ML estimates for possibly hypothetical materials.

[ML-r2SCAN] Co₂Ir₃Si₂Te₄Y₇ (space group Imma): elastic stiffness C12 = 58 GPa
[ML-r2SCAN] Nb3SbTe3 (space group P63/m): real permittivity ε′ at 633 nm = 7.5
[ML-r2SCAN] In₂LaNi₉ (space group P4/mbm): elastic stiffness C11 = 230 GPa
[ML-r2SCAN+U and HSE06] Co₂F₂O₃Te (space group Pnma): maximum polar LO phonon wavenumber = 780 cm⁻¹
[ML-r2SCAN] Ag₆NbTe₂ (space group I-4m2): mass density = 8.47 g/cc
[ML-r2SCAN] Bi₂Dy₄O₈Sr (space group Fdd2): R (below E_g) = 0.195
[ML-r2SCAN] AcMgTaO5 (space group R3): energy separation to the next conduction band = 0.14 eV
[ML-r2SCAN] silver tetrathioarsenate (space group I4/mmm): hyperbolic bandwidth = 0.000 eV
[ML-r2SCAN] Ir₃Sb (space group Fm-3m): magnitude of the spin polarization at the Fermi level = 17.7 %
[ML-r2SCAN+rVV10 shifted to the HSE06 gap] Mo₂O₃S (space group P3m1): energy at which direct absorption first reaches 1 per micrometre = 2.24 eV
[ML-r2SCAN] AuBiC₂Zr₄ (space group Amm2): reflectance at a wavelength of 650 nm = 52.7 %
[ML-r2SCAN] Ca₈In₅Sn₃₅Zn₁₆ (space group Immm): ε_2^inter(0.75 eV) = 71